Machine-learning estimates, not calculations

At the ML-DFT-HSE06 level, a vacant Hf site complexed with an interstitial Fe atom in baddeleyite-type HfO2 (remark: shallow levels aren't counted) shows a transition level above valence band (-3/-4) of 5.14 eV.